Rough figures, taken from calculations and perturbed at random.

When H in an interstitial position adjacent to H in an interstitial position in C (Fd-3m) is treated with approximate HSE06, the pair binding energy (neutral pair from neutral constituents, energy released on pairing) is 3.0 eV.
The short answer is that the approximate HSE06 pair binding energy (neutral pair from neutral constituents, energy released on pairing) for a Hf atom occupying an Al lattice site adjacent to a Zn atom occupying an Al lattice site in alpha-Al2O3 (R-3c) is about 6.59 eV.
For Cl on Se's site next to a vacancy of Se in zinc-blende ZnSe (F-43m) (remark: the host may rearrange around Cl_Se–v_Se(0)), approximate HSE06 gives the pair binding energy (neutral pair from neutral constituents, energy released on pairing) as about 0.2 eV.
Within the approximate HSE06 approximation, the pair binding energy (neutral pair from neutral constituents, energy released on pairing) for a Ge atom occupying a Si lattice site adjacent to a Ge atom occupying a Si lattice site in beta-Si3N4 takes the value -0.3 eV.
Estimated pair binding energy (neutral pair from neutral constituents, energy released on pairing) for a Hf atom occupying a Zr lattice site adjacent to a N atom occupying an O lattice site in monoclinic ZrO2 (P21/c) (approximate HSE06): about 0.1 eV.
The approximate HSE06 value of the pair binding energy (neutral pair from neutral constituents, energy released on pairing) for a Sb atom occupying a Si lattice site adjacent to a Si-site vacancy in zinc-blende SiGe (F-43m, ordered alloy structure) (remark: Sb_Si–v_Si(0) can rearrange into a lower defect; Sb_Si–v_Si can rearrange into a lower defect) is 1.18 eV.
The entry for a B atom occupying a Si lattice site adjacent to H in an interstitial position in sinoite (Si2N2O) records the approximate HSE06 pair binding energy (neutral pair from neutral constituents, energy released on pairing) as 4.93 eV.
